ML-HSE gives the (1 0 2) face of strontium beryllium oxide SrBeO2 (I-42d) (from the bulk band edges) a VBM depth below vacuum of 5.3 eV. ML-r²SCAN predicts that the (0 0 1) face of copper tungsten oxide Cu2WO4 (P-1) (from the bulk band edges) has a VBM depth below vacuum of 5.5 eV. ML-r²SCAN predicts that the (011) surface of Ag2PdO2 (Immm) (from the bulk band edges) has a VBM depth below vacuum of 5.5 eV. ML-HSE predicts that the CaSiP2 (1 1 0) surface (I-42d) (from the bulk band edges) has a VBM depth below vacuum of 4.6 eV. ML-r2SCAN+rVV10 gives the (1 0 0) face of platinum fluoride PtF4 (P2/c) (from the bulk band edges) a VBM depth below vacuum of 9.7 eV. ML-HSE predicts that the (0 0 1) face of cesium scandium vanadium fluoride CsScVF6 (Imma) (from the bulk band edges) has a VBM depth below vacuum of 3.6 eV. ML-r²SCAN predicts that the FrNdPo2Te6Ru3 (0001) surface (P63/mmc) (from the bulk band edges) (remark: 4f levels left out) has a VBM depth below vacuum of 3.0 eV. ML-HSE gives the (1 0 -1) face of cesium mercury iodide Cs2HgI4 (P21/m) (from the bulk band edges) a VBM depth below vacuum of 5.7 eV. ML-r2SCAN+U predicts that the (11-1) surface of SnO (C2/c) (from the bulk band edges) has a VBM depth below vacuum of 5.1 eV. ML-HSE predicts that the (0 0 1) face of bismuth zinc manganese oxide Bi2ZnMnO6 (P4mm) (from the bulk band edges) has a VBM depth below vacuum of 5.7 eV. ML-HSE gives the Li4NBr (1 0 3) surface (P4/mmm) (from the bulk band edges) a VBM depth below vacuum of 4.1 eV. ML-HSE gives the (2 0 -1) face of rubidium lithium thorium selenide Rb2Li2ThSe4 (C2/m) (from the bulk band edges) a VBM depth below vacuum of 4.5 eV. ML-HSE gives the CuAl2(SeO3)4 (1 1 -1) surface (P21/c) (from the bulk band edges) a VBM depth below vacuum of 7.9 eV. ML-r2SCAN+rVV10 predicts that the (110) surface of In2SnTe (I-42d) (from the bulk band edges) has a VBM depth below vacuum of 4.6 eV. ML-HSE predicts that the (001) surface of In15Ga3Fe2As20 (P21) (from the bulk band edges) has a VBM depth below vacuum of 5.1 eV. ML-HSE gives the (1 0 0) face of magnesium zinc selenide Mg3ZnSe4 (P-43m) (from the bulk band edges) a VBM depth below vacuum of 6.7 eV. ML-HSE predicts that the Si2NiS3 (1 1 1) surface (Pbcn) (from the bulk band edges) has a VBM depth below vacuum of 5.9 eV. ML-r2SCAN+rVV10 predicts that the B2Te3 (1 0 0) surface (P21/c) (from the bulk band edges) has a VBM depth below vacuum of 5.0 eV. ML-r²SCAN gives the (1 0 1) face of beryllium zirconium nitride BeZrN2 (I41/amd) (from the bulk band edges) a VBM depth below vacuum of 5.0 eV. ML-r2SCAN+U predicts that the schafarzikite-type NiSb2O4 (1 1 0) surface (from the bulk band edges) has a VBM depth below vacuum of 6.7 eV. ML-r²SCAN predicts that the (110) surface of HfSnO4 (I41md) (from the bulk band edges) has a VBM depth below vacuum of 8.2 eV. ML-HSE predicts that the Cu2CdSiO4 (1 2 0) surface (Pmn21) (from the bulk band edges) has a VBM depth below vacuum of 5.7 eV. ML-HSE gives the (1 0 0) face of strontium cobalt oxide SrCo2O4 (Fd-3m) (from the bulk band edges) a VBM depth below vacuum of 5.2 eV. ML-HSE gives the (0 1 0) face of cesium lithium magnesium hydride CsLiMgH4 (C2/c) (from the bulk band edges) a VBM depth below vacuum of 5.0 eV.